Surrogate-model predictions

Calculations on ScCl3(0001) covered by Pt(111) with surrogate r²SCAN+rVV10 (remark: this method failed a lab check: work of separation) yield a work of separation of 0.41 J/m².
Calculations on Th(111) covered by Ho(10-10) with surrogate r²SCAN+rVV10 yield a work of separation of 2.33 J/m².
With surrogate r²SCAN+rVV10, we obtain for Ni3S2(10-11) covered by HfSiS(001) a work of separation of 0.7 J/m².
Calculations on Fm-3m SnF3(100) on Fm-3m PbS(100) with surrogate r²SCAN+rVV10 yield a work of separation of 0.25 J/m².
Calculations on CoSn2(100) covered by Nd(0001) with surrogate r²SCAN+rVV10 yield a work of separation of 2.47 J/m².
With surrogate r²SCAN+rVV10, we obtain for BAs(111)B covered by TiAl(001) (remark: this method failed a lab check: work of separation) a work of separation of 3.9 J/m².
Calculations on InSiTe3(0001) covered by Ru2Si(100) with surrogate r²SCAN+rVV10 (remark: this method failed a lab check: work of separation) yield a work of separation of 2.31 J/m².
With surrogate r²SCAN+rVV10, we obtain for P-6m2 ZrTe(10-11) on Cmcm DyCl3(021) (remark: this method failed a lab check: work of separation) a work of separation of 0.99 J/m².
Calculations on Cu3TaS4(100) covered by Ba2NF(10-14) with surrogate r²SCAN+rVV10 yield a work of separation of 1.44 J/m².
Calculations on Rb2HgO2(101) covered by Co2Si(101) with surrogate r²SCAN+rVV10 (remark: this method failed a lab check: work of separation) yield a work of separation of 0.49 J/m².
With surrogate r²SCAN+rVV10, we obtain for ZnGeN2(100) covered by BeO(10-10) a work of separation of 0.93 J/m².
Calculations on LaPt2(110) covered by Ti2GaC(0001) with surrogate r²SCAN+rVV10 yield a work of separation of 3.98 J/m².
With surrogate r²SCAN+rVV10, we obtain for CaIn2P2(0001) covered by WSi2(110) (remark: this method failed a lab check: work of separation) a work of separation of 2.16 J/m².
Calculations on the C40-type VSi2(11−21)/Re(0001) interface with surrogate r²SCAN+rVV10 (remark: this method has passed no lab check, and failed one on pairs that react) yield a work of separation of 4.52 J/m².
Calculations on Mg(0001) on LiNbO3(11−20) (lithium niobate structure) with surrogate r²SCAN+rVV10 (remark: this method failed a lab check: a work of adhesion's change between two substrates) yield a work of separation of 1.14 J/m².
Calculations on P-6m2 WC(10-11) on I4/mmm Bi2O2Se(101) with surrogate r²SCAN+rVV10 (remark: this method failed a lab check: work of separation) yield a work of separation of 2.1 J/m².
With surrogate r²SCAN+rVV10, we obtain for WN(10-10) covered by Nb5N6(10-10) a work of separation of 2.63 J/m².
With surrogate r²SCAN+rVV10, we obtain for Pd(001) on HfSiO4(100) (zircon structure) (remark: this method failed a lab check: a work of adhesion's change between two substrates) a work of separation of 1.08 J/m².
Calculations on Ti2AlC(0001) covered by TiB(101) with surrogate r²SCAN+rVV10 yield a work of separation of 4.44 J/m².
With surrogate r²SCAN+rVV10, we obtain for NaF(100) covered by V8N(100) (remark: this method failed a lab check: work of separation) a work of separation of 0.55 J/m².
With surrogate r²SCAN+rVV10, we obtain for RaF2(111) covered by SrSn(010) (remark: this method failed a lab check: work of separation) a work of separation of 0.5 J/m².
Calculations on ZnTiO3(0001) covered by ThIr5(0001) with surrogate r²SCAN+rVV10 (remark: this method failed a lab check: work of separation) yield a work of separation of 2.39 J/m².
With surrogate r²SCAN+rVV10, we obtain for ZrSi2(001) covered by LuPd(100) a work of separation of 3.01 J/m².
Calculations on Ti3InN(100) covered by NiSi2(110) with surrogate r²SCAN+rVV10 yield a work of separation of 2.93 J/m².